Estimates for ideal, clean interfaces

1. orthorhombic Cr3C2(001) deposited on kesterite Cu2ZnSnS4(100): ML-predicted r²SCAN+rVV10 (remark: this method failed a lab check: work of separation) work per unit area to separate the interface into two free surfaces 2.54 J/m2
2. P-6m2 MoP(10-11) on P63/mmc Dy(0001): ML-predicted r²SCAN+rVV10 work per unit area to separate the interface into two free surfaces 3.67 J/m2
3. Fm-3m LaSb(100) on P-6m2 ZrTe(11-20): ML-predicted r²SCAN+rVV10 work per unit area to separate the interface into two free surfaces 0.98 J/m2
4. antiperovskite Ti3AlC(111) deposited on hexagonal perovskite Ba5Nb4O15(0001): ML-predicted r²SCAN+rVV10 (remark: this method failed a lab check: work of separation) work per unit area to separate the interface into two free surfaces 2.07 J/m2
5. CsCl-type SmRh(110) deposited on hexagonal MnBi(10-10): ML-predicted r²SCAN+rVV10 work per unit area to separate the interface into two free surfaces 1.87 J/m2
6. tetragonal Ti2N(210) deposited on bcc Na(110): ML-predicted r²SCAN+rVV10 work per unit area to separate the interface into two free surfaces 1.08 J/m2
7. hexagonal Zr(0001) deposited on hexagonal InGaO3(11-20): ML-predicted r²SCAN+rVV10 (remark: this method failed a lab check: work of separation) work per unit area to separate the interface into two free surfaces 3.89 J/m2
8. cubic NiAl(110) deposited on orthorhombic BeSiN2(010): ML-predicted r²SCAN+rVV10 (remark: this method failed a lab check: work of separation) work per unit area to separate the interface into two free surfaces 2.05 J/m2